Estimated by a model fitted to DFT

Within estimated r2SCAN+rVV10, a Mg(0001)/YRh2(100) stack is found to have a work of separation of 2.48 J/m².

Within estimated r2SCAN+rVV10, a Pt2B(10-10)/BaF2(110) stack (remark: this method failed a lab check: work of separation) is found to have a work of separation of 0.4 J/m².

a SrCaSi(001)/ilmenite-type CaSnO3(0001) stack was studied in estimated r2SCAN+rVV10, where its work of separation equals 1.12 J/m².

Within estimated r2SCAN+rVV10, a TiW(100) [bcc (100)]/Cu(111) stack is found to have a work of separation of 3.39 J/m².

Within estimated r2SCAN+rVV10, a CaMg2Sb2(0001)/PbI2(0001) stack is found to have a work of separation of 0.31 J/m².

P6/mmm ThIr5(10-10) on Fm-3m TiN(100) was studied in estimated r2SCAN+rVV10, where its work of separation equals 2.47 J/m².

Hf(0001) on InTaO4(−111) (wolframite structure) was studied in estimated r2SCAN+rVV10 (remark: this method failed a lab check: a work of adhesion's change between two substrates), where its work of separation equals 3.32 J/m².

Within estimated r2SCAN+rVV10, a FeAl3Si2(001)/TiRu(110) stack is found to have a work of separation of 3.95 J/m².

a Ta5Si3(101)/NbGa3(112) stack was studied in estimated r2SCAN+rVV10, where its work of separation equals 3.55 J/m².

an InTe(111)/Co2MnSi(110) stack was studied in estimated r2SCAN+rVV10, where its work of separation equals 1.79 J/m².

a Rh(110)/V3Sb(100) stack was studied in estimated r2SCAN+rVV10, where its work of separation equals 5.72 J/m².

a TaSi2(0001)/MgF2(101) stack was studied in estimated r2SCAN+rVV10 (remark: this method failed a lab check: work of separation), where its work of separation equals 0.75 J/m².

Fm-3m La(100) on C2/m Ni3Sn4(001) was studied in estimated r2SCAN+rVV10, where its work of separation equals 2.45 J/m².

a SiTe2(0001)/RbHoO2(10-11) stack was studied in estimated r2SCAN+rVV10 (remark: this method failed a lab check: work of separation), where its work of separation equals 0.39 J/m².

Fm-3m TaC(100) on Immm Nb3B4(001) was studied in estimated r2SCAN+rVV10, where its work of separation equals 5.53 J/m².

C2/m Ga2O3(100) on P4/nmm PbClF(001) was studied in estimated r2SCAN+rVV10, where its work of separation equals 0.37 J/m².